AgZnInTe3 (space group Cm), at 300 K | ML-r²SCAN+rVV10 | lattice thermal conductivity of a polycrystal with 100 nm grains 1.39 W m-1 K-1
In1 O6 Re1 Sb2 (space group C2/c), for T = 300 K | ML-r²SCAN+U | lattice thermal conductivity of a polycrystal with 100 nm grains 1.79 W m-1 K-1